Machine-learning estimates, not calculations

formula, theory, remark, work of separation [J/m²]
Cu(110)/LaPb3(110) stack, surrogate r2SCAN+rVV10, -, 2.13
Rb2O(110)/MgSe2(110) stack, surrogate r2SCAN+rVV10, -, 1.53
MgV2O6(001)/BaH2(011) stack, surrogate r2SCAN+rVV10, -, 1.02
α-W(110)/ScAs(100) stack, surrogate r2SCAN+rVV10, -, 2.83
HfGe2(021)/TaIr3(110) stack, surrogate r2SCAN+rVV10, -, 4.09
cubic BN(100)/BeSe(100) stack, surrogate r2SCAN+rVV10, -, 2.62
Cr3Si(110)/GaP(110) stack, surrogate r2SCAN+rVV10, this method failed a lab check: work of separation, 3.61
Fd-3m LaRh2(111) on Im-3m Ta(110), surrogate r2SCAN+rVV10, -, 3.33
Fd-3m La2Sn2O7(100) on Fm-3m SrTe(100), surrogate r2SCAN+rVV10, -, 1.29
CaCrO4(100)/ThCu2P2(10-11) stack, surrogate r2SCAN+rVV10, -, 0.84
WSi2(001)/TiB(101) stack, surrogate r2SCAN+rVV10, -, 4.53
P42/mnm MoO2(101) on Fm-3m Rb2Se(111), surrogate r2SCAN+rVV10, this method failed a lab check: work of separation, 0.52
P63/mmc Re(0001) on Fd-3m Lu2Ti2O7(110), surrogate r2SCAN+rVV10, this method failed a lab check: work of separation, 1.19
P6/mmm MgB2(10-10) on P63/mmc TaS2(0001), surrogate r2SCAN+rVV10, -, 1.8
TaRu(110)/InGaN2(010) [wurtzite (10-10)] stack, surrogate r2SCAN+rVV10, this method failed a lab check: work of separation, 3.47
NiSb(0001)/Ga2AsP(100) [zincblende (110)] stack, surrogate r2SCAN+rVV10, this method failed a lab check: work of separation, 2.02